Properties predicted by machine learning (not calculations).

- YI2 (P-3m1): ML-r2SCAN+rVV10 formation energy per atom -1.46 eV per atom
- rhombohedral CuGePO (11-20) (#160): ML-r2SCAN surface energy per unit area 0.64 J/m2
- monoclinic intermetallic Ba6SrMg2 (#12): ML-r2SCAN compression modulus 10.3 GPa
- glassy SiC:H (57 at.% Si, 27 at.% C and 16 at.% H, density 2.085 g/cm³): ML-r2SCAN+rVV10 (remark: a learned potential made the glass) energy of formation 0.24 eV per atom
- β-AlGa0.75In0.25O3/β-In0.5Al1.5O3 interface on a (−201) β-AlGaO3 substrate: an ML model of a dielectric-dependent hybrid + SOC (remark: this method failed a lab check) barrier height for holes going from the first layer to the second layer -0.03 eV
- CrH2S6I3 (I4/mmm): ML-r2SCAN+rVV10 effective mass of electrons 1.94 m_e
- Nb2O5 homobilayer: ML-r2SCAN+rVV10 (remark: this method failed a lab check) W_sep 0.435 J/m2
- RuAl (110) contact to monolayer GaS: ML-r2SCAN+rVV10 energy per unit area to separate the interface into unrelaxed slabs 1.20 J/m2
- VTaTe3 homobilayer: ML-r2SCAN+rVV10 (remark: this method failed a lab check) W_sep 0.336 J/m2
- ZrSi2-type HfGe2 (010) covered by cubic AcH2 (111): ML-r2SCAN+rVV10 (remark: this method failed a lab check) ideal work of separation 2.20 J/m2
- monoclinic intermetallic Mg6Co4Sn2Pt13 (#12): ML-r2SCAN Drude plasma frequency 3.62 eV
- orthorhombic Li3Mn5Ni5Si5 (lithium manganese nickel silicide) (#59): ML-r2SCAN compression modulus 113 GPa